Estimates, from a fitted model

For each compound: ML-estimated bulk modulus [GPa]; ML-estimated thermal conductivity k [W/(cm K)]; ML-estimated volume per atom [Å³]; ML-estimated Debye temperature [K]
Mn5Cu0.57P0.43B2: 155 0.09 10.37 536
NH4V4O6Br: 78 0.038 10.69 429
Sc0.35Zr0.65F3.5: 70 0.036 13.93 451
ReAl3: 149 0.09 15.07 441
Al12PtRu2Sr3: 84 0.12 19.35 363
K2YbCl4: 21.5 0.012 30.8 207
Nb0.01Ta0.99Pd5: 212 0.28 14.87 315
Sr8Ta2Al2I6O13: 50 0.010 20.6 259
Ag4Te2As2S9: 30.1 0.0040 23.5 181
ScNb: 94 0.28 20.7 289
MnNi0.96Cu1.04Sb: 103 0.18 14.38 219
ClRe3: 205 0.23 15.89 308
Na2MnO2: 66 0.036 12.98 455
K2PdBr6: 16.2 0.0078 30.1 142
SrGeN2: 115 0.068 14.65 402
NH4As4O6F: 25.5 0.013 12.31 280
Dy2Ti2S7: 87 0.009 19.82 327
La4Co3Se10: 64 0.009 23.1 230
Sb0.85As0.15: 40.9 0.09 29.0 209
Mo6PtSe8: 75 0.020 19.83 222
HfZn2F8: 71 0.022 12.55 342
EuRh0.9Pt0.1Ge3: 85 0.11 19.51 258
Zn8Ru5: 162 0.19 13.86 360
Ca3Gd2(GeO4)3 (Ia-3d, cubic): 122 0.037 13.36 462